Task: estimate the ML-r2SCAN meta-GGA result for La2IrPtB2 (space group P-6m2, #187).
Answer: elastic constant (C12) 122 GPa

Q: What does ML-r2SCAN meta-GGA give for OsNi9Zn2 (space group P4/mmm, #123)?
A: The elastic constant (C12) is 178 GPa.

Task: estimate the ML-r2SCAN meta-GGA result for Re6FeGa (space group Pm-3, #200).
Answer: elastic constant (C12) 196 GPa

Q: What does ML-r2SCAN meta-GGA give for LaPd5CuSn (space group P4/mmm)?
A: The elastic constant (C12) is 102 GPa.

Task: estimate the ML-r2SCAN meta-GGA result for YZrGa3Ge (space group I4mm, #107).
Answer: elastic constant (C12) 64 GPa

Task: estimate the ML-r2SCAN meta-GGA result for Cs2NaYF6 (space group Fm-3m, #225).
Answer: elastic constant (C12) 24 GPa

Task: estimate the ML-r2SCAN meta-GGA result for Ru3SeO8 (space group Pmc2_1, #26).
Answer: elastic constant (C12) 79 GPa

Q: What does ML-r2SCAN meta-GGA give for Hf4SnAs4P (space group P4mm)?
A: The elastic constant (C12) is 95 GPa.

Q: What does ML-r2SCAN meta-GGA give for K2Rh2(SeO3)3F2 (space group Cm, #8)?
A: The elastic constant (C12) is 36 GPa.

Q: What does ML-r2SCAN meta-GGA give for Ba3PdAu (space group P2_1/c, #14)?
A: The elastic constant (C12) is 17 GPa.

Task: estimate the ML-r2SCAN meta-GGA result for Pd7Ga3 (space group C2/m, #12).
Answer: elastic constant (C12) 142 GPa

Q: What does ML-r2SCAN meta-GGA give for KGd(CO3)2 (space group P-1)?
A: The elastic constant (C12) is 47 GPa.

Task: estimate the ML-r2SCAN meta-GGA result for MoPd4 (space group I4/m, #87).
Answer: elastic constant (C12) 181 GPa

Task: estimate the ML-r2SCAN meta-GGA result for Ba2ZrIr4Ge3 (space group P-4m2, #115).
Answer: elastic constant (C12) 86 GPa

Task: estimate the ML-r2SCAN meta-GGA result for La20Zr9Al6 (space group P2221).
Answer: elastic constant (C12) 30 GPa

Q: What does ML-r2SCAN meta-GGA give for ScTiN2 (space group P6_3/mmc, #194)?
A: The elastic constant (C12) is 136 GPa.

Q: What does ML-r2SCAN meta-GGA give for Np2H2SeS (space group P-3m1, #164)?
A: The elastic constant (C12) is 43 GPa.

Q: What does ML-r2SCAN meta-GGA give for Cu4MnSi3 (space group P4/mmm, #123)?
A: The elastic constant (C12) is 99 GPa.

Task: estimate the ML-r2SCAN meta-GGA result for NdCo2Ge2 (space group I4/mmm, #139).
Answer: elastic constant (C12) 57 GPa

Q: What does ML-r2SCAN meta-GGA give for LaAu2Al (space group C2/m, #12)?
A: The elastic constant (C12) is 69 GPa.

Task: estimate the ML-r2SCAN meta-GGA result for La2CeGa3Co2Ge3 (space group Pmmm).
Answer: elastic constant (C12) 50 GPa

Q: What does ML-r2SCAN meta-GGA give for NbMnCu2Si4 (space group P4mm, #99)?
A: The elastic constant (C12) is 107 GPa.

Q: What does ML-r2SCAN meta-GGA give for Mn2SiMoN4 (space group Cmm2)?
A: The elastic constant (C12) is 106 GPa.

Task: estimate the ML-r2SCAN meta-GGA result for Ti3IrSb2N (space group R3m, #160).
Answer: elastic constant (C12) 119 GPa